# Output of a DFT surrogate

ML-PBEsol gives LaPt₃ (space group No. 221) a bulk resistivity at room temperature of 13.9 μΩ-cm.
ML-r2SCAN predicts that ordered Sr₀.₇₅Ca₀.₂₅Sc₅ (space group No. 216) has a bulk resistivity at room temperature of 179 μΩ-cm.
ML-r2SCAN gives SbSi₃Ti₂ (space group No. 59) a bulk resistivity at room temperature of 26.0 μΩ-cm.
ML-r2SCAN gives GaHgPt (space group No. 225) a bulk resistivity at room temperature of 13.4 μΩ-cm.
ML-r2SCAN gives AuCs₅K₄ (space group No. 87) a bulk resistivity at room temperature of 19.0 μΩ-cm.
ML-r2SCAN gives CoFe₄Zn₄ (space group No. 12) a bulk resistivity at room temperature of 11.8 μΩ-cm.
ML-r2SCAN gives Cu₄Pt₄Sb₃Sc (space group No. 71) a bulk resistivity at room temperature of 30.9 μΩ-cm.
ML-PBEsol predicts that InNTa (space group No. 46) has a bulk resistivity at room temperature of 25.5 μΩ-cm.
ML-r2SCAN predicts that ScAlB4 (space group Pbam) has a bulk resistivity at room temperature of 12.6 μΩ-cm.
ML-r2SCAN gives CaDy₂Pd₂ (space group No. 127) a bulk resistivity at room temperature of 51 μΩ-cm.
ML-PBEsol predicts that B₈HfN₄Ti₇ (space group No. 123) has a bulk resistivity at room temperature of 18.8 μΩ-cm.
ML-PBEsol + SOC gives IrW (space group No. 51) a bulk resistivity at room temperature of 12.5 μΩ-cm.
ML-r2SCAN gives Ir₂Th₅ (space group No. 15) a bulk resistivity at room temperature of 146 μΩ-cm.
ML-r2SCAN predicts that Nd₂Sb₄Zn (space group No. 115) has a bulk resistivity at room temperature of 27.6 μΩ-cm.
ML-r2SCAN predicts that Cu₄DyPt (space group No. 216) has a bulk resistivity at room temperature of 23.2 μΩ-cm.
ML-r2SCAN gives Au₃Be₈Co₂Ni₄ (space group No. 12) a bulk resistivity at room temperature of 9.1 μΩ-cm.